# Values estimated by a neural network for real and hypothetical materials (not calculations)

CdInScTe4 (No. 82) by ML-HSE06 hybrid DFT => predicted Eg 2.12 eV